Calculated results with some random noise added

Task: estimate the approximate HSE06 result for a nearest-neighbor pair of zinc substituting for silicon and a boron atom occupying a silicon site in silicon.
Answer: neutral complex dissociation energy 1.28 eV

Q: What does approximate HSE06 give for Al on Hf's site next to S on O's site in monoclinic HfO2 in P21/c (remark: a level of Al_Hf–S_O may be missing)?
A: The binding energy (attraction positive) for Al_Hf(-1) + S_O(0) → Al_Hf–S_O(-1) is 1.57 eV.

Task: estimate the approximate HSE06 result for the first-neighbour pair formed by interstitial H and one O atom in an interstitial position in 4H-SiC.
Answer: binding energy (positive if they attract) (Fermi level at the conduction band's bottom) -0.66 eV